Surrogate-model predictions

When Ta4AlC3 (0001) [P63/mmc] deposited on MnAs (10-11) [P63/mmc] is calculated with ML-estimated r²SCAN+rVV10, the ideal work of separation is 3.46 J/m².
When Cu (100) [Fm-3m] deposited on Ba2TiO4 (10-1) [P21/c] is calculated with ML-estimated r²SCAN+rVV10 (remark: this method failed a lab check: work of separation), the ideal work of separation is 1.13 J/m².
We ran ML-estimated r²SCAN+rVV10 on P63/mmc NbSe2(0001) on P-3m1 Ba5Nb4O15(0001) (remark: this method failed a lab check: work of separation) and found that its ideal work of separation is 0.48 J/m².
When PtTe2 (0001) [P-3m1] deposited on CdS (11-20) [P63mc] is calculated with ML-estimated r²SCAN+rVV10 (remark: this method failed a lab check: work of separation), the ideal work of separation is 0.29 J/m².
We ran ML-estimated r²SCAN+rVV10 on a La (001)/NiSi (011) stack (remark: this method has passed no lab check, and failed one on pairs that react) and found that its ideal work of separation is 3.06 J/m².
When Nb3S4 (10-10) [P63/m] deposited on SrCl2 (110) [Fm-3m] is calculated with ML-estimated r²SCAN+rVV10 (remark: this method failed a lab check: work of separation), the ideal work of separation is 0.99 J/m².
We ran ML-estimated r²SCAN+rVV10 on MgCu2 (100) [Fd-3m] deposited on HoMg (100) [Pm-3m] and found that its ideal work of separation is 2.69 J/m².
We ran ML-estimated r²SCAN+rVV10 on an Os (0001)/ReO3 (110) stack (remark: this method has passed no lab check, and failed one on pairs that react) and found that its ideal work of separation is 1.11 J/m².